Properties predicted by machine learning for materials that may not exist.

[ML-r2SCAN+SOC] Bi₃GaS₆ (Cmc2₁, No. 36): r2SCAN band gap with spin-orbit coupling = 1.11 eV
[ML-r2SCAN+SOC] Zr₃GeO₈ (I-42m, No. 121): r2SCAN band gap with spin-orbit coupling = 4.65 eV